# Surrogate-model predictions for real and hypothetical materials

1. VIrPt<sub>4</sub> intermetallic [No. 216], (210) facet: ML-r2SCAN work function 5.07 eV
2. a-Si<sub>0.9</sub>Sn<sub>0.1</sub>O<sub>2</sub>/4H-SiC: ML-r²SCAN with hybrid band edges (remark: a learned potential made the glass; this method failed a lab check) electron barrier 1.67 eV
3. Sc5Sn5W2C8 [Cmmm]: ML-r2SCAN bulk modulus 110 GPa
4. chromium(110) on lithium niobate-type lithium tantalate (10−10): ML-r²SCAN+rVV10 with HSE06 band edges electron barrier 0.82 eV
5. MgBeSi2P4 [C2/c]: ML-r²SCAN, without spin-orbit coupling, over all directions mean electron effective mass 0.39 m_e
6. In<sub>0.4375</sub>Ga<sub>0.5625</sub>As/In<sub>0.8125</sub>Al<sub>0.1875</sub>P heterojunction, (001) orientation, at the in-plane lattice constant of In<sub>0.4375</sub>Ga<sub>0.5625</sub>As: ML-HSE06+SOC (remark: this method failed a lab check) electron barrier from the first layer into the second 0.53 eV
7. CuZn<sub>2</sub>AlSe<sub>4</sub> (copper zinc aluminum selenide) [No. 121]: ML-r2SCAN estimated band gap 1.49 eV
8. B2SbP2BrO7F4 [C2/m]: ML-HSE06 estimated band gap 4.91 eV
9. nickel monoaluminide (110) on top of dysprosium oxide (110): ML-r²SCAN+rVV10 with HSE06 band edges (remark: this method failed a lab check; 4f levels left out) electron barrier 1.72 eV
10. ScSBr [No. 14]: ML-r²SCAN+rVV10 hole mass 0.94 m_e
11. Sr<sub>2</sub>CaAlF<sub>9</sub> (strontium calcium aluminum fluoride) [No. 62]: ML-r2SCAN estimated band gap 7.71 eV
12. BaCe<sub>2</sub>CoN<sub>4</sub> (barium cerium cobalt nitride) [No. 2]: ML-r2SCAN electronic permittivity 11.5